Surrogate-model predictions

Compound & Symmetry & System & Functional & Remark & Result \\
\hline
m-HfO2 & - & N on O's site next to P on O's site & estimated HSE06 & - & binding energy with pair and constituents neutral 2.38 eV \\
wurtzite AlN & - & Ge on Al's site next to La on Al's site & ML-HSE06 & - & binding energy, neutral complex from neutral partners 0.44 eV \\
silicon & - & nearest-neighbor pair of a Co interstitial and K substituting for Si & ML-predicted HSE06 & shallow levels aren't counted & transition level above valence band (0/-1) 0.79 eV \\
4H-SiC & P63mc & As on the C site paired with Be replacing a C atom & surrogate HSE06 & - & binding energy (positive if they attract) (Fermi level at the valence band's top) 0.26 eV \\
bixbyite In2O3 & Ia-3 & Ge_In substitution next to Na replacing an In atom & estimated HSE06 & shallow levels aren't counted & E(+1/0) − E_VBM 0.58 eV \\
zinc-blende InP & - & 1NN complex of Na at an interstitial site with the O-on-P substitution & surrogate HSE06 & - & complex binding energy for total charge +1 0.22 eV \\
wurtzite ZnO & - & Ga on the Zn sublattice with Nb substituting for Zn as its nearest neighbour & ML-predicted HSE06 & shallow levels aren't counted & +3/+2 ionization level above the VBM 1.6 eV \\
zinc-blende GaAs & F-43m & Be atom occupying a Ga site next to W on the Ga site & surrogate HSE06 & shallow levels aren't counted & transition level above valence band (+1/0) 0.65 eV \\